Estimates from a network trained on simulations (not simulated directly).

ML-r²SCAN run on Nb2ScSi2 [#127] finished: plasma energy ħω_p = 3.29 eV
ML-HSE06 run on CoHg3In8Sn4Sb16 [#119] finished: estimated electronic band gap = 0.08 eV
ML-r²SCAN run on Ce5Sn3 [#15], (100) surface finished: surface energy per unit area = 0.88 J/m2
ML-r2SCAN with HSE06's shift run on amorphous 62.3Nb2O5-13.2La2O3-24.6SiO2 (mol%) (remark: a learned potential made the glass; this method failed a lab check) finished: estimated Tauc gap = 4.32 eV